{"compound": "Sr₂B₂O₅ (001) (P2₁/c) with a GaN (112̄0) (P6₃mc) overlayer", "method": "ML-r2SCAN+rVV10 with HSE06 band edges", "valence offset (film less substrate) [eV]": 1.6}
{"compound": "BaTiO₃ (110) (P4mm) with a CeO₂ (110) (Fm3̄m) overlayer", "method": "ML-r2SCAN+rVV10 with HSE06 band edges", "valence offset (film less substrate) [eV]": -0.2}
{"compound": "Pnma BaSi2O5(100) on Cmc21 Ge2ON2(110)", "method": "ML-r2SCAN+rVV10 with HSE06 band edges", "valence offset (film less substrate) [eV]": -1.1}
{"compound": "NaLuS₂ (101̄4) (R3̄m) with a RbNdS₂ (0001) (R3̄m) overlayer, lattice match 2", "method": "ML-r2SCAN+rVV10 with HSE06 band edges", "remark": "4f levels left out", "valence offset (film less substrate) [eV]": 2.6}
{"compound": "PbZrO₃ (001) (Pbam) with a ZnWO₄ (111) (P2/c) overlayer", "method": "ML-r2SCAN+rVV10 with HSE06 band edges", "valence offset (film less substrate) [eV]": -1.4}
{"compound": "MgSe (100) (Fm3̄m) with a KNbO₃ (100) (Amm2) overlayer, lattice match 2", "method": "ML-r2SCAN+rVV10 with HSE06 band edges", "valence offset (film less substrate) [eV]": -2.7}
{"compound": "C2/c SnNb2O6(100) on P6/mmm Li3N(10-10)", "method": "ML-r2SCAN+rVV10 with HSE06 band edges", "valence offset (film less substrate) [eV]": -0.9}
{"compound": "Ibam SiSe2(010) on F-43m ScNiBi(110)", "method": "ML-r2SCAN+rVV10 with HSE06 band edges", "valence offset (film less substrate) [eV]": -2.1}
{"compound": "SrBi₂O₄ (100) (C2/m) with a BaAgSb (0001) (P6₃/mmc) overlayer", "method": "ML-r2SCAN+rVV10 with HSE06 band edges", "valence offset (film less substrate) [eV]": 3.6}
{"compound": "KCl (100) (Fm3̄m) with a Ge (100) (Fd3̄m) overlayer", "method": "ML-r2SCAN+rVV10 with HSE06 band edges", "valence offset (film less substrate) [eV]": 3.9}
{"compound": "TiO₂ (100) (P4₂/mnm) with a TiO₂ (101) (I4₁/amd) overlayer", "method": "ML-r2SCAN+rVV10 with HSE06 band edges", "valence offset (film less substrate) [eV]": -0.3}
{"compound": "InGaP₂ (100) (P4̄m2) [zincblende (110)] with a GaSb (110) (F4̄3m) overlayer", "method": "ML-r2SCAN+rVV10 with HSE06 band edges", "valence offset (film less substrate) [eV]": 0.8}